Machine-learning estimates for known or invented materials (not calculations)

In2SnS [I-42d], at 300 K | ML-r²SCAN+rVV10 | 50% thermal conductivity accumulation frequency 27.0 cm⁻¹
tetragonal Mn1 Nb5 W4 [P4/mmm] | ML-r2SCAN | electronic density of states at the Fermi level N(E_F) 0.63 per eV per atom
GaBTe3 [Cc] | ML-r²SCAN+rVV10 | V/N 27.7 Å³ per atom
orthorhombic Ni1 S2 Se2 V2 [Pnma] | ML-r2SCAN | net spin moment 0.003 μ_B/atom
Cs9K3Cu4Bi8S20 [P-1] | ML-r²SCAN+rVV10 | vib. free energy (100 K) 15.4 meV/atom
orthorhombic As3 B5 Te3 [Pmm2] | ML-r²SCAN shifted to the HSE06 gap | direct optical absorption onset E_onset at 1 μm⁻¹ 2.61 eV
Tm2TiZn2GeN6 [P42/nnm] | ML-r2SCAN (remark: 4f moments left out) | net spin moment 0.000 μ_B/atom
orthorhombic Al1 Ir1 Y1 Zn2 [Imm2] | ML-r2SCAN | imaginary part of the dielectric constant due to interband transitions at 3 eV 10.1